Machine-learning estimates, not calculations

ML-predicted r2SCAN+rVV10 gives a tetragonal VNi₃ (001)/orthorhombic CsS (011) junction (remark: this method failed a lab check: work of separation) an ideal work of separation (W_sep) of 1.49 J m-2. ML-predicted r2SCAN+rVV10 gives the K-terminated cubic perovskite-structured KMgF₃ (001)–Re (0001) interface (remark: this method failed a lab check: a work of adhesion's change between two substrates) a separation work of 0.29 J m-2. ML-predicted r2SCAN+rVV10 predicts that a cubic TmMg (100)/antifluorite Ir₂P (100) junction has an ideal work of separation (W_sep) of 5.24 J m-2. ML-predicted r2SCAN+rVV10 gives an orthorhombic Ru₅Si₃ (010)/bcc W (110) junction an ideal work of separation (W_sep) of 5.13 J m-2. ML-predicted r2SCAN+rVV10 gives a cubic LuPd (110)/orthorhombic Hf₃AlN (001) junction an ideal work of separation (W_sep) of 2.66 J m-2. ML-predicted r2SCAN+rVV10 gives a tetragonal MoO₂ (001)/trigonal Li₂CeP₂ (0001) junction (remark: this method failed a lab check: work of separation) an ideal work of separation (W_sep) of 1.05 J m-2. ML-predicted r2SCAN+rVV10 predicts that a CsCl-type SmRh (100)/cubic MgPd (110) junction has an ideal work of separation (W_sep) of 2.87 J m-2. ML-predicted r2SCAN+rVV10 gives I4/mcm Ta2B(101) on Pmn21 Cu3AsS4(010) (remark: this method failed a lab check: work of separation) an ideal work of separation (W_sep) of 3.74 J m-2.